Surrogate-model predictions

With estimated r2SCAN+rVV10, we obtain for the ZnO(112̄0) (wurtzite type)–Hf(0001) interface (remark: this method failed a lab check: a work of adhesion's change between two substrates) a W_sep of 3.8 J m⁻².
Calculations on the Na₂O(111) (antifluorite type)–NiAl(110) interface with estimated r2SCAN+rVV10 (remark: this method failed a lab check: a work of adhesion's change between two substrates) yield a W_sep of 0.6 J m⁻².
With estimated r2SCAN+rVV10, we obtain for cubic CeO₂(111)/trigonal CuScS₂(112̄0) a W_sep of 1.1 J m⁻².
With estimated r2SCAN+rVV10, we obtain for hexagonal PtSb(101̄1)/cubic LaH₂(111) a W_sep of 2.3 J m⁻².